Calculated results with some random noise added

Calculations on the Sr_Hf-Ta_Hf complex in HfO2 [Pca21] with approximate HSE06 (remark: some electrons of Sr_Hf–Ta_Hf(-5) may be the host's own; Sr_Hf–Ta_Hf(-5) may not be converged; some electrons of Sr_Hf–Ta_Hf(-6) may be the host's own; Sr_Hf–Ta_Hf(-6) may not be converged) yield a -5/-6 level, VBM-referenced of 6.05 eV.